Surrogate-model predictions

{"compound": "wurtzite aluminum nitride", "space_group": "#186", "system": "K_Al-P_N complex", "method": "ML-HSE06", "remark": "shallow levels aren't counted", "charge-state transition level (0/-) referenced to the VBM [eV]": 2.52}
{"compound": "zinc blende ZnTe", "system": "diffusion of interstitial germanium, doubly negative", "method": "surrogate r2SCAN", "migration barrier [eV]": 0.97}
{"compound": "rutile tin dioxide", "space_group": "#136", "system": "Na_Sn-P_O complex", "method": "surrogate HSE06", "binding energy (Na_Sn²⁻ + P_O³⁺ → (Na_Sn-P_O)⁺, positive = bound) [eV]": 5.29}
{"compound": "C", "space_group": "Fd-3m", "system": "W migration by the interstitial mechanism, diamond-cubic, charge +2", "method": "ML-predicted HSE06", "migration barrier [eV]": 3.46}
{"compound": "zinc blende gallium antimonide", "system": "diffusion of interstitial ruthenium, net charge 0", "method": "estimated HSE06", "migration barrier [eV]": 0.74}
{"compound": "cuprite cuprous oxide", "system": "diffusion of interstitial tungsten, singly positive", "method": "surrogate r2SCAN", "migration barrier [eV]": 0.85}
{"compound": "zinc blende ZnS", "space_group": "#216", "system": "In_Zn-Si_S complex", "method": "estimated HSE06", "remark": "shallow levels aren't counted", "charge-state transition level (0/-) referenced to the VBM [eV]": 1.53}
{"compound": "diamond cubic silicon", "space_group": "#227", "system": "Au_Si-Pt_Si complex", "method": "ML-estimated HSE06", "remark": "shallow levels aren't counted", "charge-state transition level (-/2-) referenced to the VBM [eV]": 1.04}
{"compound": "ferroelectric orthorhombic hafnium oxide", "system": "P_Hf-Na_i complex", "method": "ML-HSE06", "remark": "shallow levels aren't counted", "charge-state transition level (2+/0) referenced to the VBM [eV]": 4.04}
{"compound": "romarchite (tin monoxide)", "system": "Cl_O-F_i complex", "method": "ML-estimated HSE06", "binding energy (Cl_O⁺ + F_i⁻ → (Cl_O-F_i)⁰, positive = bound) [eV]": 0.53}
{"compound": "low quartz (silica)", "system": "Re_Si-Cr_i complex", "method": "estimated HSE06", "binding energy (Fermi energy at the valence band edge, positive = bound) [eV]": -3.29}
{"compound": "h-BN", "space_group": "P63/mmc", "system": "Ta on B's site next to a vacancy of N", "method": "surrogate HSE06", "binding energy (Ta_B⁰ + V_N⁰ → (Ta_B-V_N)⁰, positive = bound) [eV]": 4.62}
{"compound": "bixbyite indium oxide", "system": "Hf_In-Re_In complex", "method": "ML-predicted HSE06", "binding energy (Hf_In⁺ + Re_In²⁺ → (Hf_In-Re_In)³⁺, positive = bound) [eV]": -0.58}
{"compound": "HfZrO4 (HZO)", "space_group": "#7", "system": "Ti_Hf-Li_i complex, an ordered alloy", "method": "ML-HSE06", "remark": "shallow levels aren't counted", "charge-state transition level (+/0) referenced to the VBM [eV]": 3.42}
{"compound": "diamond-cubic germanium", "space_group": "#227", "system": "Pt_Ge-O_i complex", "method": "ML-HSE06", "remark": "shallow levels aren't counted", "charge-state transition level (0/-) referenced to the VBM [eV]": 0.48}
{"compound": "baddeleyite (zirconia)", "system": "O_Zr-Sc_Zr complex", "method": "ML-predicted HSE06", "remark": "shallow levels aren't counted", "charge-state transition level (+/0) referenced to the VBM [eV]": 1.2}
{"compound": "molybdenite (molybdenum disulfide)", "space_group": "#194", "system": "Cu_Mo-O_S complex", "method": "ML-predicted HSE06", "binding energy (Cu_Mo³⁻ + O_S⁰ → (Cu_Mo-O_S)³⁻, positive = bound) [eV]": 0.18}
{"compound": "3C-silicon carbide", "system": "Al_C-O_i complex", "method": "surrogate HSE06", "binding energy (neutral defects, positive = bound) [eV]": 1.1}
{"compound": "cubic Sc2O3", "space_group": "Ia-3", "system": "Mo on Sc's site next to P on Sc's site", "method": "estimated HSE06", "binding energy (Mo_Sc⁰ + P_Sc²⁻ → (Mo_Sc-P_Sc)²⁻, positive = bound) [eV]": 1.05}
{"compound": "rutile GeO2", "space_group": "P42/mnm", "system": "Ga on Ge's site next to Lu on Ge's site", "method": "estimated HSE06", "binding energy (Ga_Ge⁻ + Lu_Ge⁻ → (Ga_Ge-Lu_Ge)²⁻, positive = bound) [eV]": -0.41}
{"compound": "wurtzite GaN", "space_group": "P63mc", "system": "Ca on Ga's site next to Re on Ga's site", "method": "ML-predicted HSE06", "remark": "shallow levels aren't counted", "charge-state transition level (0/-) referenced to the VBM [eV]": 2.98}
{"compound": "InGaZnO4 (IGZO)", "space_group": "#10", "system": "Al_In-Zn_i complex, an ordered alloy", "method": "ML-HSE06", "remark": "shallow levels aren't counted", "charge-state transition level (3+/2+) under the CBM [eV]": 2.63}
{"compound": "sinoite (disilicon dinitride oxide)", "system": "Ca_Si-V_N complex", "method": "surrogate HSE06", "binding energy (Ca_Si²⁻ + V_N⁰ → (Ca_Si-V_N)²⁻, positive = bound) [eV]": 1.84}
{"compound": "beta-Ga2O3", "space_group": "C2/m", "system": "Ti on Ga's site next to interstitial N", "method": "ML-estimated HSE06", "binding energy (neutral defects, positive = bound) [eV]": 1.75}
{"compound": "TiO2", "space_group": "I41/amd", "system": "Fe migration by the interstitial mechanism, anatase, charge +1", "method": "ML-r2SCAN", "migration barrier [eV]": 0.7}
{"compound": "beta-silicon nitride", "space_group": "#176", "system": "Re_Si-V_N complex", "method": "ML-estimated HSE06", "remark": "shallow levels aren't counted", "charge-state transition level (3+/2+) referenced to the VBM [eV]": 0.22}
{"compound": "hexagonal lanthanum oxide", "system": "Ba_La-Cl_i complex", "method": "surrogate HSE06", "remark": "shallow levels aren't counted", "charge-state transition level (0/-) referenced to the VBM [eV]": 2.67}
{"compound": "orthorhombic yttrium fluoride", "system": "diffusion of interstitial copper, singly positive", "method": "estimated r2SCAN", "migration barrier [eV]": 1.09}
{"compound": "zinc-blende AlAs", "space_group": "F-43m", "system": "F on As's site next to interstitial Mn", "method": "ML-HSE06", "remark": "shallow levels aren't counted", "charge-state transition level (0/-) under the CBM [eV]": 0.51}
{"compound": "3C-gallium phosphide", "system": "O_P-Na_i complex", "method": "ML-predicted HSE06", "binding energy (O_P⁻ + Na_i⁺ → (O_P-Na_i)⁰, positive = bound) [eV]": 1.05}
{"compound": "zircon-type hafnium silicate", "system": "diffusion of interstitial tungsten, net charge +4", "method": "estimated HSE06", "migration barrier [eV]": 1.38}
{"compound": "wurtzite beryllium oxide", "system": "W_Be-V_Be complex", "method": "ML-estimated HSE06", "remark": "shallow levels aren't counted", "charge-state transition level (+/0) under the CBM [eV]": 6.95}